About these data: all values are estimated by a machine-learned model of the named method and are neither calculated nor measured. Some random noise has been added.

What does ML-estimated HSE give for the binding energy Eb (neutral pair from neutral constituents, energy released on pairing) of interstitial Nb next to interstitial Zr in diamond cubic Si (Fd-3m)? 1.5 eV.
This section concerns an interstitial lithium atom trapped by a vacant site bordered by three In in substitutional positions in Si-I (remark: all defects neutral), whose interstitial-to-cluster binding energy in ML-estimated HSE is about 0.71 eV.
The predicted binding energy (neutral defects, positive if bound) for Ag on Ga's site next to Co on Ga's site in zinc-blende GaAs (F-43m), using ML-estimated HSE, is 0.4 eV.
Note that the ML-estimated r²SCAN segregation energy (negative when the best interface site is more stable than a site inside the semiconductor) for arsenic at a site normally held by Si at the SiGe(110) face beneath a layer of NiGa (remark: an idealized interface) is -1.0 eV.
Property: incremental binding energy (separate cluster and interstitial minus the combined complex, all neutral); system: the defect in Ge made by adding one silver atom in an interstitial position to a vacancy whose nearest neighbours include three Sn; ML-estimated HSE value: about 2.0 eV.
Method: ML-estimated r²SCAN; property: interface segregation energy; structure: a single beryllium atom replacing Ge at the interface of Ge(111) with an overlayer of Y5Ge3 (remark: an idealized interface); value: about -0.8 eV.
For Cu(001) deposited over 6.2 atoms of chromium per square nanometre on TaN(001) (rock salt type) (remark: not checked against measurements), the relaxed work of adhesion expected from ML-estimated r²SCAN is about 2.95 J/m2.
